# A fitted model's guesses for known or invented materials (not simulated directly)

ML-DFT-r2SCAN run on Mn-V-Cr-W compound Mn₅V₂Cr₂W in R-3m, No. 166 finished: phonon-limited resistivity at 300 K = 38.0 μΩ cm
ML-DFT-r2SCAN run on Y₃Ni₂C₄I in Amm2, No. 38 finished: phonon-limited resistivity at 300 K = 74 μΩ cm
ML-DFT-r2SCAN run on Co-Tc-Rh-Au compound Co₃TcRh₇Au₃₅ in I4/mcm, No. 140 finished: phonon-limited resistivity at 300 K = 21.8 μΩ cm
ML-DFT-r2SCAN run on Ba-Ru-Sn compound BaRu₂Sn₂ in Fddd, No. 70 finished: phonon-limited resistivity at 300 K = 98 μΩ cm
ML-DFT-r2SCAN run on gold niobium selenide (AuNb₆Se₈) in P-3, No. 147 finished: phonon-limited resistivity at 300 K = 255 μΩ cm
ML-DFT-r2SCAN run on Sc₂TiV₅GaC₃ in P4/mmm, No. 123 finished: phonon-limited resistivity at 300 K = 65 μΩ cm
ML-DFT-PBEsol run on La-Hf-Fe compound LaHfFe₁₀ in Pmmm, No. 47 finished: phonon-limited resistivity at 300 K = 30.2 μΩ cm
ML-DFT-r2SCAN run on DyFeCoSiN₂ in Cmm2, No. 35 finished: phonon-limited resistivity at 300 K = 63 μΩ cm
ML-DFT-r2SCAN run on sodium zirconium titanium nitride (NaZrTi₆N₈) in Fm-3m, No. 225 finished: phonon-limited resistivity at 300 K = 33.9 μΩ cm
ML-DFT-r2SCAN run on ScV₂B₂C in I4/mmm, No. 139 finished: phonon-limited resistivity at 300 K = 30.7 μΩ cm
ML-PBEsol with spin–orbit coupling run on V-Ga-Pt compound V₄GaPt in Fm-3m, No. 225 finished: phonon-limited resistivity at 300 K = 107 μΩ cm
ML-DFT-r2SCAN run on Hf-Ga compound HfGa₂ in P6/mmm, No. 191 finished: phonon-limited resistivity at 300 K = 24.8 μΩ cm
ML-DFT-PBEsol run on YFe in Pm-3m finished: phonon-limited resistivity at 300 K = 40.3 μΩ cm
ML-DFT-PBEsol run on sodium nickel carbide (NaNiC₂) in Amm2, No. 38 finished: phonon-limited resistivity at 300 K = 35.9 μΩ cm
ML-DFT-r2SCAN run on ThPdGa in P-62m finished: phonon-limited resistivity at 300 K = 45.5 μΩ cm
ML-PBEsol with spin–orbit coupling run on V4Ga3Pt11Au6 in P-4m2 finished: phonon-limited resistivity at 300 K = 56 μΩ cm
ML-DFT-r2SCAN run on FeCu₂₄Ge₇Te₂ in P3m1, No. 156 finished: phonon-limited resistivity at 300 K = 34.3 μΩ cm
ML-DFT-PBEsol run on Y2AsSe in R-3m finished: phonon-limited resistivity at 300 K = 17.1 μΩ cm
ML-DFT-r2SCAN run on CoNi12P10 in R-3 finished: phonon-limited resistivity at 300 K = 52 μΩ cm
ML-DFT-r2SCAN run on Ca-La-Pt-Au compound Ca₉La₃Pt₈Au₄ in I4/mmm, No. 139 finished: phonon-limited resistivity at 300 K = 24.0 μΩ cm
ML-DFT-r2SCAN run on Sr2Fe3Si3 in Ccce finished: phonon-limited resistivity at 300 K = 105 μΩ cm
ML-DFT-r2SCAN run on indium titanium nitride (In₂Ti₅N₃) in R-3m, No. 166 finished: phonon-limited resistivity at 300 K = 61 μΩ cm
ML-DFT-r2SCAN run on Ba₄Sb₅Rh₅ in Cmmm, No. 65 finished: phonon-limited resistivity at 300 K = 88 μΩ cm
ML-PBEsol with spin–orbit coupling run on Ca-Cu-Zn compound CaCu₂Zn₂ in I4/mmm, No. 139 finished: phonon-limited resistivity at 300 K = 9.8 μΩ cm
ML-DFT-r2SCAN run on samarium aluminum sulfide (Sm₄AlS₂) in Cmcm, No. 63 finished: phonon-limited resistivity at 300 K = 101 μΩ cm
ML-DFT-r2SCAN run on Sc2CuGe2 in C2/m finished: phonon-limited resistivity at 300 K = 47 μΩ cm
ML-DFT-r2SCAN run on tantalum telluride (Ta₃Te) in Pm-3n, No. 223 finished: phonon-limited resistivity at 300 K = 38.0 μΩ cm
ML-DFT-r2SCAN run on Ta-Nb-Ru compound Ta₂NbRu₃ in Pmma, No. 51 finished: phonon-limited resistivity at 300 K = 47 μΩ cm
ML-DFT-r2SCAN run on barium palladium silicide (BaPd₃Si₅) in Amm2, No. 38 finished: phonon-limited resistivity at 300 K = 33.8 μΩ cm
ML-DFT-PBEsol run on MnRhGa2 in P4/mmm finished: phonon-limited resistivity at 300 K = 14.8 μΩ cm
ML-DFT-r2SCAN run on barium chromium antimonide (Ba₃Cr₂Sb₂) in P2₁/m, No. 11 finished: phonon-limited resistivity at 300 K = 193 μΩ cm
ML-DFT-r2SCAN run on CuMg2N2 in I4/mmm finished: phonon-limited resistivity at 300 K = 26.6 μΩ cm